Rough figures, taken from calculations and perturbed at random

gallium(III) nitride, defect pair of C replacing Ga and the F interstitial; approximate HSE06 (remark: C_Ga–F_i(+2) can rearrange into a lower defect; C_Ga–F_i can rearrange into a lower defect); transition level above valence band (+2/+1): 0.76 eV
monoclinic hafnia (P2_1/c), defect pair of Y replacing Hf and the H interstitial; approximate HSE06; transition level above valence band (0/-2): 4.84 eV
HZO (Pc), defect pair of La replacing Hf and La replacing Zr, alloy with ordered site occupancy; approximate HSE06; transition level above valence band (0/-2): 0.98 eV
α-quartz SiO2 (P3221), As on Si's site next to P on Si's site; approximate HSE06 (remark: the host may rearrange around As_Si–P_Si(0)); transition level above valence band (+2/0): 2.78 eV
β-gallium(III) oxide (C2/m), defect pair of Al replacing Ga and Fe replacing Ga; approximate HSE06; transition level above valence band (+1/0): 0.8 eV
silicon, defect pair of a substitutional Pt dopant and the F interstitial; approximate HSE06; transition level above valence band (+1/0): 0.26 eV
c-indium(III) oxide, defect pair of Mo replacing In and N replacing O; approximate HSE06 (remark: the host may rearrange around Mo_In–N_O(+4)); transition level above valence band (+4/+2): 0.46 eV
sinoite (disilicon dinitride oxide), defect pair of C replacing N and the N vacancy; approximate HSE06 (remark: C_N–v_N(+1) can rearrange into a lower defect; C_N–v_N(0) can rearrange into a lower defect; C_N–v_N can rearrange into a lower defect); transition level above valence band (+1/0): 1.3 eV